A fitted model's guesses (not first-principles results):

Tl(0001)/NaTaO<sub>3</sub>(120) by ML-r²SCAN+rVV10 (remark: this method failed a lab check) → W<sub>adh</sub> (upper limit 2 × metal surface energy) 0.363 J/m^2
Cu(111)/ZrSi<sub>2</sub>(001) by ML-r²SCAN+rVV10 (remark: this method failed a lab check) → W<sub>adh</sub> (upper limit 2 × metal surface energy) 2.81 J/m^2
Na(110) on TiSi2(010) (C49 structure) by ML-r²SCAN+rVV10 (remark: this method failed a lab check) → W<sub>adh</sub> (upper limit 2 × metal surface energy) 0.52 J/m^2
La(111)/SrHfO<sub>3</sub>(001) by ML-r²SCAN+rVV10 (remark: this method failed a lab check) → W<sub>adh</sub> (upper limit 2 × metal surface energy) 1.58 J/m^2
CuAu(101)/HfSiO<sub>4</sub>(100) by ML-r²SCAN+rVV10 (remark: this method failed a lab check) → W<sub>adh</sub> (upper limit 2 × metal surface energy) 0.76 J/m^2
Tl(0001)/Al-terminated Nb<sub>2</sub>AlC(0001) by ML-r²SCAN+rVV10 (remark: this method failed a lab check) → W<sub>adh</sub> (upper limit 2 × metal surface energy) 0.93 J/m^2
Cu(111) on Al-ended Ta2AlC(0001) (211 MAX structure) by ML-r²SCAN+rVV10 (remark: this method failed a lab check) → W<sub>adh</sub> (upper limit 2 × metal surface energy) 3.65 J/m^2
Pd(001)/Hf-terminated SrHfO<sub>3</sub>(101) by ML-r²SCAN+rVV10 (remark: this method failed a lab check) → W<sub>adh</sub> (upper limit 2 × metal surface energy) 1.62 J/m^2